| Formula | Theory | Remark | Hole barrier height [eV] |
|---|---|---|---|
| Nb3Ge contact on AlGaN2(0001) | ML-r2SCAN with HSE06 band edges | this method failed a lab check | 2.88 |
| VGe2 contact on ZnO(0001) | ML-r2SCAN with HSE06 band edges | this method failed a lab check | 2.86 |
| Ni5Ga3 on GaN(10-10) | ML-r2SCAN with HSE06 band edges | this method failed a lab check | 1.98 |
| Pt3Si contact on SiGe(110) | ML-r2SCAN with HSE06 band edges | this method failed a lab check | 0.20 |
| ZrAl3 on Cd2SeTe(110) | ML-r2SCAN with HSE06 band edges | this method failed a lab check | 1.27 |
| Ta2Si contact on In2AsP(001) | ML-r2SCAN with HSE06 band edges | this method failed a lab check | 0.75 |
| TiCu2Al contact on BAs(110) | ML-r2SCAN with HSE06 band edges | this method failed a lab check | 0.41 |
| Ti2AlC contact on β-Ga2O3(100) | ML-r2SCAN with HSE06 band edges | this method failed a lab check | 4.21 |
| Pt3Pb on Ge(111) | ML-r2SCAN with HSE06 band edges | this method failed a lab check | -0.07 |
| LaC2 contact on Ge(110) | ML-r2SCAN with HSE06 band edges | this method failed a lab check | 0.13 |
| Dy contact on β-Ga2O3(100) | ML-r2SCAN with HSE06 band edges | this method failed a lab check; 4f levels left out | 4.16 |
| LaPt5 contact on O-terminated diamond(110) | ML-r2SCAN with HSE06 band edges | this method failed a lab check | 1.58 |
| TiSe contact on BeTe(001) | ML-r2SCAN with HSE06 band edges | this method failed a lab check | 0.42 |
| Mg2La on diamond(001) | ML-r2SCAN with HSE06 band edges | this method failed a lab check | 1.07 |
| Ru2Si contact on GaAs(001) | ML-r2SCAN with HSE06 band edges | this method failed a lab check | 0.55 |
| Nb3Sn on β-Ga2O3(100) | ML-r2SCAN with HSE06 band edges | this method failed a lab check | 3.88 |